Surrogate-model predictions

c-indium oxide, Cl_O–V_In by ML-estimated DFT-HSE06 → pair binding energy (positive = bound) for Fermi level at the host's own trapped hole's level 0.63 eV
rutile (titanium dioxide), Al_Ti–As_O by surrogate DFT-HSE06 → pair binding energy (positive = bound) for Al_Ti[−] + As_O[7+] ⇌ (Al_Ti–As_O)[6+] 1.19 eV
HfSiO4 (space group I41/amd), Be on Hf's site next to Mg on Hf's site by ML-DFT-HSE06 → pair binding energy (positive = bound) for EF at the CBM -1.13 eV
molybdenite (molybdenum disulfide) (space group #194), Li_Mo–Zr_Mo by ML-DFT-HSE06 → pair binding energy (positive = bound) for neutral defects 1 eV
ordered Hf0.5Zr0.5O2 (space group #7), La_Hf–Mn_i, an ordered alloy by ML-estimated DFT-HSE06 → pair binding energy (positive = bound) for La_Hf[−] + Mn_i[0] ⇌ (La_Hf–Mn_i)[−] 0.26 eV
rhombohedral LaAlO3 (space group R-3c), Be on Al's site next to Fe on La's site by ML-predicted DFT-HSE06 → pair binding energy (positive = bound) for Be_Al[−] + Fe_La[0] ⇌ (Be_Al–Fe_La)[−] 0.17 eV
wurtzite ZnO (space group P63mc), Ag on Zn's site next to Be on Zn's site by ML-estimated DFT-HSE06 → pair binding energy (positive = bound) for EF at the CBM 0.2 eV
cubic gallium arsenide, C atom occupying an As lattice site paired with vanadium in an interstitial position by ML-estimated DFT-HSE06 → pair binding energy (positive = bound) for EF at midgap 0.64 eV
monoclinic ZrO2 (space group P21/c), I on O's site next to Nb on Zr's site by estimated DFT-HSE06 → pair binding energy (positive = bound) for Fermi level at the host's own trapped hole's level -0.29 eV
α-alumina, B_Al–Si_Al by ML-predicted DFT-HSE06 → pair binding energy (positive = bound) for EF at midgap 0.32 eV
zircon-type ZrSiO4, Ba_Si–K_i by ML-predicted DFT-HSE06 → pair binding energy (positive = bound) for Ba_Si[0] + K_i[+] ⇌ (Ba_Si–K_i)[+] 0.74 eV
MgO (space group Fm-3m), Cu on Mg's site next to interstitial H by ML-estimated DFT-HSE06 → pair binding energy (positive = bound) for Cu_Mg[−] + H_i[−] ⇌ (Cu_Mg–H_i)[2−] 0.15 eV
silicon-I, C_i–Fe_i by surrogate DFT-HSE06 → pair binding energy (positive = bound) for C_i[0] + Fe_i[+] ⇌ (C_i–Fe_i)[+] 1.09 eV
monoclinic gallium oxide, Mo_Ga–O_i by ML-predicted DFT-HSE06 → pair binding energy (positive = bound) for EF at midgap 0.98 eV
C (space group Fd-3m), interstitial H next to interstitial N by surrogate DFT-HSE06 → pair binding energy (positive = bound) for H_i[0] + N_i[0] ⇌ (H_i–N_i)[0] 3.65 eV
diamond-cubic germanium (space group #227), N_Ge–Fe_i by ML-predicted DFT-HSE06 → pair binding energy (positive = bound) for EF at the CBM 1.13 eV